Hf2MnSb7Pd (P-6m2)
functional: ML-DFT-r2SCAN
ħω_p: 3.12 eV

MnAu6Al2 (Cmmm)
functional: ML-DFT-r2SCAN
ħω_p: 5.59 eV

VFeNiSi (F-43m)
functional: ML-DFT-r2SCAN
ħω_p: 2.69 eV

Ba3Mg2Au4 (Pmn21)
functional: ML-DFT-r2SCAN
ħω_p: 2.92 eV

ZrNb6Ga6Cu6Ag10 (P-4)
functional: ML-DFT-r2SCAN
ħω_p: 2.35 eV

BaRh2Au2Sc2 (R-3m)
functional: ML-DFT-r2SCAN
ħω_p: 3.30 eV

Gd6CoPt2 (Amm2)
functional: ML-DFT-r2SCAN
ħω_p: 2.04 eV

Y6FeTl2 (P2)
functional: ML-DFT-r2SCAN
ħω_p: 1.26 eV

Fe2AsS (P4mm)
functional: ML-r²SCAN+rVV10
ħω_p: 1.75 eV

LaZn2Al2Ge2 (P-3m1)
functional: ML-DFT-r2SCAN
Drude plasma frequency calculated with r2SCAN: 4.35 eV

Ca6Cd2O (R-3m)
functional: ML-DFT-r2SCAN
ħω_p: 2.83 eV

Sc2Nb13Zn6Ni2 (P21)
functional: ML-DFT-r2SCAN
ħω_p: 2.31 eV

Sc3AsS3 (P4/mmm)
functional: ML-r²SCAN+rVV10
ħω_p: 1.42 eV

Ta4FeZn (P4/mcc)
functional: ML-DFT-r2SCAN
ħω_p: 2.55 eV

FeCoRhAl (P31m)
functional: ML-DFT-r2SCAN
ħω_p: 5.13 eV

LaMg4MnZn10Cu (I4/mcm)
functional: ML-DFT-r2SCAN
ħω_p: 3.26 eV